Estimated by a model fitted to DFT

CuAu(101) on Mo-ended Mo3Si(001) | ML-r²SCAN+rVV10 (remark: this method has passed no lab check, and failed one on pairs that react) | separation work 3.2 J m-2
P4_2/n Zr3Ge(100) deposited on Fm-3m Pd(111) | ML-r²SCAN+rVV10 | ideal work of separation (W_sep) 4.6 J m-2